Estimates for ideal, clean interfaces

1. hexagonal La(0001)/Ca(110) junction: surrogate r²SCAN+rVV10 work of separation W_sep 1.3 J/m2
2. R-3c Fe2O3(0001) on P4bm Ba2TiSi2O8(100): surrogate r²SCAN+rVV10 work of separation W_sep 1.3 J/m2
3. Fm-3m Au(100) on R-3m TlBiS2(0001): surrogate r²SCAN+rVV10 (remark: this method failed a lab check: work of separation) work of separation W_sep 0.7 J/m2
4. RuAl(110)/K-terminated KMgF3(001) interface: surrogate r²SCAN+rVV10 (remark: this method failed a lab check: a work of adhesion's change between two substrates) work of separation W_sep 0.2 J/m2
5. Ta(110)/Ta-terminated ε-TaN-structured TaN(0001) interface: surrogate r²SCAN+rVV10 (remark: this method has passed no lab check, and failed one on pairs that react) work of separation W_sep 5.6 J/m2
6. Co2FeAl(100)/CdTe(100) junction: surrogate r²SCAN+rVV10 (remark: this method failed a lab check: work of separation) work of separation W_sep 2 J/m2
7. In(101)/fcc Co(100) junction: surrogate r²SCAN+rVV10 work of separation W_sep 2.6 J/m2
8. Pm-3m LaPd3(100) on Im-3 IrP3(100): surrogate r²SCAN+rVV10 (remark: this method failed a lab check: work of separation) work of separation W_sep 2.8 J/m2
9. Gd2BiO2(001)/AlInN2(010) [wurtzite (10-10)] junction: surrogate r²SCAN+rVV10 (remark: this method failed a lab check: work of separation) work of separation W_sep 2.3 J/m2
10. LaB6(111)/Sr2Nb5O9(001) junction: surrogate r²SCAN+rVV10 work of separation W_sep 1 J/m2
11. Ag(110)/Zr5Al3C(10-10) junction: surrogate r²SCAN+rVV10 work of separation W_sep 2.5 J/m2
12. FeNi3(111)/AlAsO4(0001) junction: surrogate r²SCAN+rVV10 (remark: this method failed a lab check: work of separation) work of separation W_sep 1.4 J/m2
13. Cs2HgO2(110)/CaSnF6(01-12) junction: surrogate r²SCAN+rVV10 work of separation W_sep 0.6 J/m2
14. Ag(110)/AuSn(0001) junction: surrogate r²SCAN+rVV10 work of separation W_sep 2.2 J/m2
15. P63/mmc Cr2AlC(0001) on Pm-3m HfIr3(111): surrogate r²SCAN+rVV10 work of separation W_sep 6.3 J/m2
16. Sn(100)/SnO2(101) junction: surrogate r²SCAN+rVV10 (remark: this method failed a lab check: work of separation) work of separation W_sep 1.3 J/m2